ML estimates for known or invented materials (not simulated directly):

ML-r²SCAN+rVV10 with HSE06 band edges gives strontium at the gallium position (Sr_Ga) in monoclinic GaInTe3 (space group Cc, #9) (remark: further charges may be stable) a (0/1-) thermodynamic transition level above the valence band edge of 0.20 eV.
ML-r²SCAN with HSE06 band edges predicts that manganese at the tungsten position (Mn_W) in monoclinic WYN3 (space group C2/c, #15) (remark: further charges may be stable) has a (0/1-) thermodynamic transition level above the valence band edge of 1.55 eV.
ML-r²SCAN with HSE06 band edges predicts that aluminum at the germanium position (Al_Ge) in monoclinic copper germanium sulfide (Cu2GeS3) (space group Cc, #9) (remark: further charges may be stable) has a (0/1-) thermodynamic transition level above the valence band edge of 0.03 eV.
ML-HSE06 predicts that a fluorine self-interstitial (F_i) in trigonal rubidium hexafluorogermanate (remark: further charges may be stable) has a (0/1-) thermodynamic transition level above the valence band edge of 3.68 eV.
ML-r²SCAN with HSE06 band edges gives Cr on In's site in CuZn3InS5 (space group P1) (remark: further charges may be stable) a (0/1-) thermodynamic transition level above the valence band edge of 1.56 eV.
ML-HSE06 gives beryllium at the boron position (Be_B) in hexagonal Ba3BO3P (space group P6_3/mmc, #194) (remark: further charges may be stable) a (0/1-) thermodynamic transition level above the valence band edge of 0.04 eV.
ML-r²SCAN+rVV10 with HSE06 band edges gives cobalt at the gallium position (Co_Ga) in rhombohedral AlGaP2 (space group R3m, #160) (remark: further charges may be stable) a (0/1-) thermodynamic transition level above the valence band edge of 0.60 eV.
ML-DD-RSH-CAM predicts that carbon at the antimony position (C_Sb) in trigonal BiBa3CsSb4 (space group P-3m1, #164) (remark: further charges may be stable) has a (0/1-) thermodynamic transition level above the valence band edge of 0.73 eV.
ML-HSE06 gives bromine at the oxygen position (Br_O) in orthorhombic zinc orthostannate (Zn2SnO4) (space group Cmmm, #65) (remark: further charges may be stable) a (0/1-) thermodynamic transition level above the valence band edge of 2.79 eV.
ML-r²SCAN with HSE06 band edges gives tungsten at the molybdenum position (W_Mo) in monoclinic MoTmO4F (space group C2/m, #12) (remark: further charges may be stable; 4f levels left out) a (0/1-) thermodynamic transition level above the valence band edge of 4.97 eV.
ML-r²SCAN with HSE06 band edges gives arsenic at the oxygen position (As_O) in orthorhombic yttria (Y2O3) (space group Pnma, #62) (remark: further charges may be stable) a (0/1-) thermodynamic transition level above the valence band edge of 2.82 eV.
ML-DD-RSH-CAM gives chlorine at the oxygen position (Cl_O) in monoclinic PdSe2O5 (space group C2/c, #15) (remark: further charges may be stable) a (0/1-) thermodynamic transition level above the valence band edge of 3.61 eV.
ML-HSE06 gives a fluorine antisite on the oxygen site (F_O) in triclinic La3S4O16F (space group P-1, #2) (remark: further charges may be stable) a (0/1-) thermodynamic transition level above the valence band edge of 3.53 eV.
ML-r²SCAN with HSE06 band edges gives magnesium at the gallium position (Mg_Ga) in hexagonal gallium iodate (Ga(IO3)3) (space group P6_3, #173) (remark: further charges may be stable) a (0/1-) thermodynamic transition level above the valence band edge of 1.26 eV.
ML-r²SCAN+rVV10 with HSE06 band edges predicts that an interstitial hydrogen atom (H_i) in rhombohedral RuO2N2 (space group R-3m, #166) (remark: further charges may be stable) has a (0/1-) thermodynamic transition level above the valence band edge of 2.23 eV.
ML-r²SCAN with HSE06 band edges predicts that nitrogen at the oxygen position (N_O) in monoclinic V3LaO9 (space group P2_1/m, #11) (remark: further charges may be stable) has a (0/1-) thermodynamic transition level above the valence band edge of 2.10 eV.
ML-DD-RSH-CAM gives an interstitial hydrogen atom (H_i) in monoclinic CsBSe3 (space group P2_1/c, #14) (remark: further charges may be stable) a (0/1-) thermodynamic transition level above the valence band edge of 1.46 eV.
ML-r²SCAN with HSE06 band edges gives sulfur at the phosphorus position (S_P) in monoclinic Sn2Rb3GeP3 (space group Cm, #8) (remark: further charges may be stable) a (0/1-) thermodynamic transition level above the valence band edge of 1.25 eV.
ML-r²SCAN with HSE06 band edges predicts that oxygen at the sulfur position (O_S) in cubic CdS2 (space group Pa-3, #205) (remark: further charges may be stable) has a (0/1-) thermodynamic transition level above the valence band edge of 1.12 eV.
ML-DD-RSH-CAM predicts that niobium at the molybdenum position (Nb_Mo) in triclinic magnesium molybdate (MgMoO4) (space group P-1, #2) (remark: further charges may be stable) has a (0/1-) thermodynamic transition level above the valence band edge of 3.25 eV.
ML-HSE06 predicts that Sc on Mg's site in Mg2CdZn2Te5 (space group I-4m2) (remark: further charges may be stable) has a (0/1-) thermodynamic transition level above the valence band edge of 2.40 eV.
ML-r²SCAN with HSE06 band edges predicts that nickel at the zinc position (Ni_Zn) in rhombohedral ZnCd4S5 (space group R3m, #160) (remark: further charges may be stable) has a (0/1-) thermodynamic transition level above the valence band edge of 2.13 eV.
ML-HSE06 gives Ge on In's site in Cu2InAlTe4 (space group I-4) (remark: further charges may be stable) a (0/1-) thermodynamic transition level above the valence band edge of 1.05 eV.
ML-r²SCAN+rVV10 with HSE06 band edges gives chlorine at the oxygen position (Cl_O) in triclinic In2ZnSi3O10 (space group P-1, #2) (remark: further charges may be stable) a (0/1-) thermodynamic transition level above the valence band edge of 4.61 eV.
ML-HSE06 predicts that selenium at the iodine position (Se_I) in rhombohedral bismuth triiodide (BiI3) (space group R-3, #148) (remark: further charges may be stable) has a (0/1-) thermodynamic transition level above the valence band edge of 0.92 eV.
ML-HSE06 gives N on S's site in K2Au2SnS4 (space group P-1) (remark: further charges may be stable) a (0/1-) thermodynamic transition level above the valence band edge of 1.59 eV.
ML-r²SCAN with HSE06 band edges gives an aluminum self-interstitial (Al_i) in tetragonal AlRbS2 (space group P-4m2, #115) (remark: further charges may be stable) a (0/1-) thermodynamic transition level above the valence band edge of 3.34 eV.
ML-r²SCAN with HSE06 band edges predicts that Se on Cl's site in ErMoO4Cl (space group C2/m) (remark: further charges may be stable; 4f levels left out) has a (0/1-) thermodynamic transition level above the valence band edge of 2.52 eV.
ML-r²SCAN with HSE06 band edges gives an interstitial copper atom (Cu_i) in monoclinic Mo2YSbO9 (space group C2/c, #15) (remark: further charges may be stable) a (0/1-) thermodynamic transition level above the valence band edge of 3.75 eV.
ML-DD-RSH-CAM predicts that magnesium at the gallium position (Mg_Ga) in tetragonal zinc gallium telluride (ZnGa2Te4) (space group I-4, #82) (remark: further charges may be stable) has a (0/1-) thermodynamic transition level above the valence band edge of 0.05 eV.
ML-r²SCAN with HSE06 band edges gives indium at the bismuth position (In_Bi) in monoclinic Bi2BaB4O10 (space group P2_1/c, #14) (remark: further charges may be stable) a (0/1-) thermodynamic transition level above the valence band edge of 3.26 eV.
ML-r²SCAN with HSE06 band edges predicts that nitrogen at the oxygen position (N_O) in orthorhombic strontium sulfate (SrSO4) (space group Pnma, #62) (remark: further charges may be stable) has a (0/1-) thermodynamic transition level above the valence band edge of 2.73 eV.